Estimated by a model fitted to DFT

Calculations on Zr(0001) on MgF2(101) (rutile structure) with ML-predicted r2SCAN+rVV10 (remark: this method failed a lab check: a work of adhesion's change between two substrates) yield a work of separation of 1.17 J/m². Calculations on a Nb₅Se₄(100)/Nb₃Se₄(101̄0) stack with ML-predicted r2SCAN+rVV10 yield a work of separation of 1.48 J/m². Calculations on an InOF(100)/LuTaO₄(010) stack with ML-predicted r2SCAN+rVV10 yield a work of separation of 1.09 J/m². Calculations on P6/mmm NbB2(10-11) on R-3 CaSnO3(01-12) with ML-predicted r2SCAN+rVV10 (remark: this method failed a lab check: work of separation) yield a work of separation of 1.34 J/m². With ML-predicted r2SCAN+rVV10, we obtain for a NaBr(110)/BaSnF₆(112̄0) stack a work of separation of 0.31 J/m². Calculations on an ilmenite-type CaSnO₃(011̄2)/K₂Se(111) stack with ML-predicted r2SCAN+rVV10 yield a work of separation of 0.48 J/m². With ML-predicted r2SCAN+rVV10, we obtain for a cubic CdSe(110)/RbHoSe₂(101̄4) stack a work of separation of 0.51 J/m². With ML-predicted r2SCAN+rVV10, we obtain for an Ir(111)/Zn(101̄0) stack a work of separation of 4.09 J/m². Calculations on a BaTe₃(101)/hexagonal Si₃N₄(101̄0) stack with ML-predicted r2SCAN+rVV10 yield a work of separation of 1.14 J/m². Calculations on a TmTl(110)/CuBSe₂(103) stack with ML-predicted r2SCAN+rVV10 (remark: this method failed a lab check: work of separation) yield a work of separation of 1.66 J/m². With ML-predicted r2SCAN+rVV10, we obtain for an IrGe(011)/PbClF(001) stack (remark: this method failed a lab check: work of separation) a work of separation of 0.37 J/m². With ML-predicted r2SCAN+rVV10, we obtain for a MgI₂(0001)/Ba₂ZrS₄(001) stack a work of separation of 0.24 J/m². With ML-predicted r2SCAN+rVV10, we obtain for a Ti₅Si₄(100)/ZrPtGe(001) stack a work of separation of 3.96 J/m². Calculations on a film of In(101) on BN(110) (zinc blende type) with ML-predicted r2SCAN+rVV10 (remark: this method failed its lab check) yield a work of separation of 0.64 J/m². Calculations on Cu(001) on TaN(11−20) (ε-TaN structure) with ML-predicted r2SCAN+rVV10 (remark: this method has passed no lab check, and failed one on pairs that react) yield a work of separation of 2.12 J/m². With ML-predicted r2SCAN+rVV10, we obtain for P-3m1 SrMg2Bi2(0001) on I4/mmm Ba2ZnN2(101) a work of separation of 1.04 J/m². With ML-predicted r2SCAN+rVV10, we obtain for a TbTe(100)/TmNiSb(100) stack (remark: this method failed a lab check: work of separation) a work of separation of 1.7 J/m². With ML-predicted r2SCAN+rVV10, we obtain for a HfN(100)/CdCl₂(0001) stack (remark: this method failed a lab check: work of separation) a work of separation of 0.83 J/m². Calculations on R-3c IrF3(01-12) on R-3c TeO3(01-12) with ML-predicted r2SCAN+rVV10 yield a work of separation of 2.9 J/m². With ML-predicted r2SCAN+rVV10, we obtain for a ZrSi(001)/Mo₂C(010) stack a work of separation of 4.1 J/m². With ML-predicted r2SCAN+rVV10, we obtain for a Pa(101)/Ti₈C₅(011̄2) stack a work of separation of 3.52 J/m². With ML-predicted r2SCAN+rVV10, we obtain for a Nb₃Sn(111)/K₂O(111) stack (remark: this method failed a lab check: work of separation) a work of separation of 2.18 J/m². With ML-predicted r2SCAN+rVV10, we obtain for a film of Zr(0001) on Co2Si-structured Ni₂Si(100) (remark: this method has passed no lab check, and failed one on pairs that react) a work of separation of 4.21 J/m². Calculations on a NiSi₂(111)/Ni(100) stack with ML-predicted r2SCAN+rVV10 yield a work of separation of 3.94 J/m². Calculations on a NbIr₃(110)/CdCl₂(0001) stack with ML-predicted r2SCAN+rVV10 (remark: this method failed a lab check: work of separation) yield a work of separation of 0.88 J/m². Calculations on a CuAl₂(110)/TbZn(110) stack with ML-predicted r2SCAN+rVV10 yield a work of separation of 2.33 J/m². Calculations on a TiGe₂(010)/ScS(100) stack with ML-predicted r2SCAN+rVV10 yield a work of separation of 1.09 J/m². With ML-predicted r2SCAN+rVV10, we obtain for P4/mbm Hf3Ge2(110) on R-3m RbDyO2(10-14) (remark: this method failed a lab check: work of separation) a work of separation of 1.7 J/m². Calculations on a Ti₂GaC(0001)/K₂Se₃(010) stack with ML-predicted r2SCAN+rVV10 (remark: this method failed a lab check: work of separation) yield a work of separation of 3.55 J/m². Calculations on a Ti₅Se₄(110)/MgBe₂N₂(101̄1) stack with ML-predicted r2SCAN+rVV10 (remark: this method failed a lab check: work of separation) yield a work of separation of 0.49 J/m². Calculations on a MnPt(001)/CaSe(100) stack with ML-predicted r2SCAN+rVV10 (remark: this method failed a lab check: work of separation) yield a work of separation of 1.35 J/m². Calculations on a CuSe₂(010)/SnSe₂(0001) stack with ML-predicted r2SCAN+rVV10 (remark: this method failed a lab check: work of separation) yield a work of separation of 0.25 J/m².